Surrogate-model predictions

{"compound": "tetragonal Hf₃Te₂(001) on top of cubic FeS₂(100)", "method": "surrogate r²SCAN+rVV10", "remark": "this method failed a lab check: work of separation", "separation work [J/m²]": 0.79}
{"compound": "cubic CoGa(110) on top of ε-Cu₁₅Si₄(110)", "method": "surrogate r²SCAN+rVV10", "separation work [J/m²]": 2.86}
{"compound": "Pm-3m VTc(111) on P63/mmc MnTe(0001)", "method": "surrogate r²SCAN+rVV10", "remark": "this method failed a lab check: work of separation", "separation work [J/m²]": 2.27}
{"compound": "β-W(100) on top of cubic CsH(100)", "method": "surrogate r²SCAN+rVV10", "remark": "this method failed a lab check: work of separation", "separation work [J/m²]": 1.23}
{"compound": "orthorhombic BiTi₈O₇(010) on top of trigonal CaZn₂As₂(101̄1)", "method": "surrogate r²SCAN+rVV10", "remark": "this method failed a lab check: work of separation", "separation work [J/m²]": 0.84}
{"compound": "cubic BaSnO₃(110) on top of trigonal SrMg₂Sb₂(0001)", "method": "surrogate r²SCAN+rVV10", "separation work [J/m²]": 1.17}
{"compound": "tetragonal Ba₃SiO₅(001) on top of scheelite-type SrZnF₄(101)", "method": "surrogate r²SCAN+rVV10", "separation work [J/m²]": 1.16}
{"compound": "CsCl-type YbIn(100) on top of cubic BaF₂(111)", "method": "surrogate r²SCAN+rVV10", "remark": "this method failed a lab check: work of separation", "separation work [J/m²]": 0.76}
{"compound": "hexagonal TaSi₂(101̄1) on top of orthorhombic Nb₂C(100)", "method": "surrogate r²SCAN+rVV10", "separation work [J/m²]": 4.3}
{"compound": "orthorhombic RuB₂(110) on top of AlB2-type ThNi₂(101̄0)", "method": "surrogate r²SCAN+rVV10", "separation work [J/m²]": 4.51}
{"compound": "tetragonal WB(001) on top of cubic V₃Si(100)", "method": "surrogate r²SCAN+rVV10", "separation work [J/m²]": 4.37}
{"compound": "Fm-3m PtIn2(111) on Fm-3m Ag(111)", "method": "surrogate r²SCAN+rVV10", "separation work [J/m²]": 1.62}